Approximate values: calculated results with some random noise added.

Turning to Mg migration by the vacancy mechanism in Y2O3 (Ia-3, bixbyite, on Y's site, paired with a vacancy of Y, charge -4) (remark: The guest and the vacancy have formal charges of one sign, so they may repel, and be kept together only by the definition), the approximate DFT-r2SCAN three-dimensional migration energy amounts to about 2.54 eV.
We report the approximate DFT-r2SCAN formation energy ΔEf per vacancy for W migration by the vacancy mechanism in Ta (Im-3m, bcc, on Ta's site, paired with a vacancy of Ta) as about 2.67 eV.
The approximate DFT-HSE06 data give the (-1/0) charge transition level below the CBM for substitutional zinc on the tin site complexed with substitutional gallium on the tin site in tetragonal rutile SnO₂ (remark: the host may rearrange around Ga_Sn–Zn_Sn(0); the host may rearrange around Ga_Sn–Zn_Sn(-1)) as about 1.29 eV.
As for Cl on O's site next to interstitial H in Cu2O (Pn-3m), the (-1/0) charge transition level above the VBM with approximate DFT-r2SCAN comes out at 0.71 eV.
As for Cd₂SeTe (110) covered by TiGa₃ (remark: this method failed its lab check), the n-SBH with approximate r2SCAN with HSE06 band edges comes out at about -0.1 eV.
Approximate DFT-r2SCAN predicts the Q (diffusion) for the indium–vacancy pair moving on the niobium sublattice in bcc Nb to be about 3.00 eV.
The value we adopt for the approximate DFT-r2SCAN three-dimensional migration energy of interstitial vanadium diffusion in zinc-blende GaAs (q=+2, unpaired electrons: 3) is 1.51 eV.
With exchange and correlation described by approximate DFT-HSE06, the (-2/0) charge transition level above the VBM for La on Hf's site next to Lu on Hf's site in monoclinic HfO2 (P21/c) (remark: the host may rearrange around La_Hf–Lu_Hf(0)) is about 1.3 eV.
Turning to Be on Ga's site next to Zn on Ga's site in β-Ga2O3 (C2/m), the approximate DFT-r2SCAN binding energy ((Be_Ga–Zn_Ga)⁻¹ formed from Be_Ga⁰ + Zn_Ga⁻¹, positive = bound) amounts to about 0.37 eV.
Within approximate r2SCAN+rVV10 with HSE06 band edges, the conduction band step from Fe₂O₃ to Mg₂Ge for cubic Mg₂Ge (111)/rhombohedral Fe₂O₃ (0001) comes to -0.6 eV.
Based on approximate DFT-r2SCAN, the minimum energy found with respect to the nearest pair for charge +1 and defect–defect distance 2.95 Å for P on C's site next to Si on C's site in C (Fd-3m) is estimated at -1.93 eV.
Next is GaAs0.5625P0.4375/In0.0625Al0.8125Ga0.125P on GaP(001), where approximate HSE06+SOC puts the valence band step from In₀.₀₆₂₅Al₀.₈₁₂₅Ga₀.₁₂₅P to GaAs₀.₅₆₂₅P₀.₄₃₇₅ at about 0.7 eV.
Property: interfacial segregation energy relative to bulk In₀.₅Al₀.₅P; system: substitutional Zn on the Al, Ga or In site at the In₀.₅Al₀.₅P/In₀.₅Ga₀.₅P(001) heterointerface (at a coverage of 1.55 × 10¹⁴ atoms cm⁻²); approximate DFT-HSE06 value: -0.15 eV.
